Surrogate-model predictions

{"formula": "film of W(111) (Im-3m) on CaZn2As2(10-11) (P-3m1)", "xc": "surrogate r2SCAN+rVV10", "remark": "this method failed a lab check: work of separation", "work of separation [J/m²]": 2.2}
{"formula": "film of RbLuSe2(10-14) (R-3m) on K3OI(110) (Pm-3m)", "xc": "surrogate r2SCAN+rVV10", "work of separation [J/m²]": 0.3}
{"formula": "film of TiAl(110) (P4/mmm) on Sb2S3(101) (Pnma)", "xc": "surrogate r2SCAN+rVV10", "remark": "this method failed a lab check: work of separation", "work of separation [J/m²]": 1.9}
{"formula": "film of Sb(0001) (R-3m) on Nb2GaC(0001) (P63/mmc)", "xc": "surrogate r2SCAN+rVV10", "work of separation [J/m²]": 2.1}
{"formula": "film of PdCoO2(01-12) (R-3m) on NaHF2(01-12) (R-3m)", "xc": "surrogate r2SCAN+rVV10", "remark": "this method failed a lab check: work of separation", "work of separation [J/m²]": 0.6}
{"formula": "film of VTc(110) (Pm-3m) on ScSe(100) (Fm-3m)", "xc": "surrogate r2SCAN+rVV10", "work of separation [J/m²]": 2.1}
{"formula": "film of ScSe(100) (Fm-3m) on NiB(111) (Cmcm)", "xc": "surrogate r2SCAN+rVV10", "work of separation [J/m²]": 1.9}
{"formula": "P63/mmc Os(10-11) on P63/mmc WSe2(0001)", "xc": "surrogate r2SCAN+rVV10", "remark": "this method failed a lab check: work of separation", "work of separation [J/m²]": 1.3}
{"formula": "film of Fe3Al(100) (Fm-3m) on ScAl3(100) (Pm-3m)", "xc": "surrogate r2SCAN+rVV10", "work of separation [J/m²]": 4.3}
{"formula": "film of BaAg2(011) (Imma) on Nb2AlC(0001) (P63/mmc)", "xc": "surrogate r2SCAN+rVV10", "work of separation [J/m²]": 2.1}
{"formula": "film of PdHg(101) (P4/mmm) on RbTmO2(10-14) (R-3m)", "xc": "surrogate r2SCAN+rVV10", "remark": "this method failed a lab check: work of separation", "work of separation [J/m²]": 0.7}
{"formula": "film of TaB2(10-11) (P6/mmm) on YZn(111) (Pm-3m)", "xc": "surrogate r2SCAN+rVV10", "work of separation [J/m²]": 2.8}
{"formula": "film of Bi(0001) (R-3m) on Hf3Al3C5(0001) (P63/mmc)", "xc": "surrogate r2SCAN+rVV10", "work of separation [J/m²]": 1.2}
{"formula": "R-3m Pt2Te3(0001) on Fm-3m TbAs(100)", "xc": "surrogate r2SCAN+rVV10", "work of separation [J/m²]": 0.5}
{"formula": "film of Ti2InN(0001) (P63/mmc) on KTaO3(110) (Pm-3m)", "xc": "surrogate r2SCAN+rVV10", "remark": "this method failed a lab check: work of separation", "work of separation [J/m²]": 2.4}
{"formula": "film of Ni3P(101) (I-4) on VNi3(112) (I4/mmm)", "xc": "surrogate r2SCAN+rVV10", "work of separation [J/m²]": 4.3}
{"formula": "Fm-3m TaC(100) on I41md NbAs(001)", "xc": "surrogate r2SCAN+rVV10", "work of separation [J/m²]": 3.2}
{"formula": "film of Ti3SiC2(0001) (P63/mmc) on TbTe(100) (Fm-3m)", "xc": "surrogate r2SCAN+rVV10", "work of separation [J/m²]": 2.3}
{"formula": "film of Hf2Si(001) (I4/mcm) on Na(100) (Im-3m)", "xc": "surrogate r2SCAN+rVV10", "work of separation [J/m²]": 1.2}
{"formula": "film of W2C(010) (Pbcn) on KI(110) (Fm-3m)", "xc": "surrogate r2SCAN+rVV10", "remark": "this method failed a lab check: work of separation", "work of separation [J/m²]": 0.9}
{"formula": "film of GaP(100) (F-43m) on RbF(100) (Fm-3m)", "xc": "surrogate r2SCAN+rVV10", "work of separation [J/m²]": 0.6}
{"formula": "film of Ag(111) (Fm-3m) on NbP(103) (I41md)", "xc": "surrogate r2SCAN+rVV10", "work of separation [J/m²]": 1.9}
{"formula": "film of BaSrTi2O6(100) (I4mm) [perovskite (110)] on Si(110) (Fd-3m)", "xc": "surrogate r2SCAN+rVV10", "work of separation [J/m²]": 1.9}
{"formula": "film of SrCaGe(001) (Pnma) on CuI(111)A (F-43m)", "xc": "surrogate r2SCAN+rVV10", "work of separation [J/m²]": 0.8}
{"formula": "film of LiCl(100) (Fm-3m) on AgCuS(010) (Cmcm)", "xc": "surrogate r2SCAN+rVV10", "work of separation [J/m²]": 0.3}
{"formula": "film of HfN(100) (Fm-3m) on TiSi(210) (Pnma)", "xc": "surrogate r2SCAN+rVV10", "work of separation [J/m²]": 2.1}
{"formula": "film of WSi2(001) (I4/mmm) on Rb2ZnCl4(001) (Pnma)", "xc": "surrogate r2SCAN+rVV10", "remark": "this method failed a lab check: work of separation", "work of separation [J/m²]": 0.4}
{"formula": "P63/mmc Re(0001) on P6/mmm TaB2(0001)", "xc": "surrogate r2SCAN+rVV10", "work of separation [J/m²]": 5.6}
{"formula": "film of YMg(110) (Pm-3m) on HfH2(101) (I4/mmm)", "xc": "surrogate r2SCAN+rVV10", "work of separation [J/m²]": 2.1}
{"formula": "film of Hf3Al3C5(0001) (P63/mmc) on PtTe2(0001) (P-3m1)", "xc": "surrogate r2SCAN+rVV10", "work of separation [J/m²]": 1.5}
{"formula": "film of Cu2SnTe3(010) (Imm2) on V3Sn(110) (Pm-3n)", "xc": "surrogate r2SCAN+rVV10", "work of separation [J/m²]": 3.4}
{"formula": "film of Ru(10-11) (P63/mmc) on Cr2O3(01-12) (R-3c)", "xc": "surrogate r2SCAN+rVV10", "remark": "this method failed a lab check: work of separation", "work of separation [J/m²]": 2.2}